Properties predicted by machine learning for materials that may not exist (not calculations)

We ran ML-r2SCAN on Nb2V3In (space group R-3m) and found that its imaginary dielectric function ε_2 (interband only) at 0.75 eV is 59.
We ran ML-r2SCAN on Mg9In2Ni6SnGe3 (space group C2/m) and found that its imaginary dielectric function ε_2 (interband only) at 0.75 eV is 43.8.
We ran ML-r2SCAN on Re11Nb4B20 (space group Immm) and found that its imaginary dielectric function ε_2 (interband only) at 0.75 eV is 55.
When Sr6Mg2MnZn3Cr4 (space group Pm) is calculated with ML-r2SCAN, the imaginary dielectric function ε_2 (interband only) at 0.75 eV is 41.1.
When Sr2Pt2CaAl (space group Ibam) is calculated with ML-r2SCAN, the imaginary dielectric function ε_2 (interband only) at 0.75 eV is 32.2.
We ran ML-r2SCAN on Sc4RuNi (space group C2/c) and found that its imaginary dielectric function ε_2 (interband only) at 0.75 eV is 45.0.
We ran ML-r2SCAN on V9In14Ni24Pt4 (space group R3m) and found that its imaginary dielectric function ε_2 (interband only) at 0.75 eV is 48.3.
We ran ML-r2SCAN on TiPt9Al2 (space group P4/mmm) and found that its imaginary dielectric function ε_2 (interband only) at 0.75 eV is 27.7.
When Co2YMo (space group I4/mmm) is calculated with ML-r2SCAN, the imaginary dielectric function ε_2 (interband only) at 0.75 eV is 40.0.
When TiSbSe4 (space group P2/m) is calculated with ML-r²SCAN+rVV10, the imaginary dielectric function ε_2 (interband only) at 0.75 eV is 5.6.
We ran ML-r2SCAN on Y2Ni12As7 (space group P-6) and found that its imaginary dielectric function ε_2 (interband only) at 0.75 eV is 53.
When Ba2Pd2Rh (space group Immm) is calculated with ML-r2SCAN, the imaginary dielectric function ε_2 (interband only) at 0.75 eV is 18.8.
We ran ML-r2SCAN on PuV6In3Sn3 (space group C2/m) and found that its imaginary dielectric function ε_2 (interband only) at 0.75 eV is 33.7.
We ran ML-r2SCAN on LiBiTe2S4 (space group P2/m) and found that its imaginary dielectric function ε_2 (interband only) at 0.75 eV is 9.3.
When Sr6Bi2OY (space group Fm-3m) is calculated with ML-r²SCAN+rVV10, the imaginary dielectric function ε_2 (interband only) at 0.75 eV is 19.4.
When TaV4Al3 (space group Pmmm) is calculated with ML-r2SCAN, the imaginary dielectric function ε_2 (interband only) at 0.75 eV is 39.2.
When NiIrSb6 (space group C2/m) is calculated with ML-r2SCAN, the imaginary dielectric function ε_2 (interband only) at 0.75 eV is 11.9.
We ran ML-r2SCAN on SrSiGa2Rh2 (space group P-3m1) and found that its imaginary dielectric function ε_2 (interband only) at 0.75 eV is 21.7.
When EuCuAl (space group P-62m) is calculated with ML-r2SCAN, the imaginary dielectric function ε_2 (interband only) at 0.75 eV is 52.
When Ti3Ga (space group I4/mmm) is calculated with ML-r2SCAN, the imaginary dielectric function ε_2 (interband only) at 0.75 eV is 49.7.
When Ni6PdSn (space group Pm-3) is calculated with ML-r2SCAN, the imaginary dielectric function ε_2 (interband only) at 0.75 eV is 68.
When ScMnRhSi2 (space group I-4m2) is calculated with ML-r2SCAN, the imaginary dielectric function ε_2 (interband only) at 0.75 eV is 38.6.
We ran ML-r2SCAN on AcNi2Co2C (space group I4/mmm) and found that its imaginary dielectric function ε_2 (interband only) at 0.75 eV is 35.5.
We ran ML-r2SCAN on Ba2SbCr3 (space group Cmmm) and found that its imaginary dielectric function ε_2 (interband only) at 0.75 eV is 14.3.